Task: estimate the ML-r²SCAN result for NbGe12Mo4Au (P-1, No. 2).
Answer: daylight transmission at 10 nm thickness 14.1 %

Q: What does ML-r²SCAN give for AgPdSm (Pnma, No. 62)?
A: The daylight transmission at 10 nm thickness is 32.7 %.

Task: estimate the ML-r²SCAN result for Cu2PtSr8 (P1, No. 1).
Answer: daylight transmission at 10 nm thickness 54.7 %

Task: estimate the ML-r²SCAN result for CuMn4InSe8 (F-43m).
Answer: daylight transmission at 10 nm thickness 51.5 %

Q: What does ML-r²SCAN give for Rh3ScY2C4 (P-4m2, No. 115)?
A: The daylight transmission at 10 nm thickness is 30.0 %.

Q: What does ML-r²SCAN give for Rh5Ni4 (Cmmm, No. 65)?
A: The daylight transmission at 10 nm thickness is 13.5 %.

Q: What does ML-r²SCAN give for SnGaCr4La2 (P-3m1, No. 164)?
A: The daylight transmission at 10 nm thickness is 28.5 %.

Q: What does ML-r²SCAN give for Cr2LuC2 (I4/mmm, No. 139)?
A: The daylight transmission at 10 nm thickness is 26.0 %.